an ML model of a dielectric-dependent hybrid + spin-orbit coupling gives the Ca0.5Ba0.5ZrO3/YLuO3 heterojunction (substrate: BaSnO3(001)) (remark: this method failed a lab check) a conduction band offset (YLuO3 relative to Ba0.5Ca0.5ZrO3) of 1.60 eV.
ML-r2SCAN+rVV10 predicts that silver (001) deposited on yttrium orthoaluminate (001) (remark: this method failed a lab check) has a work of separation W_sep of 0.90 J m-2.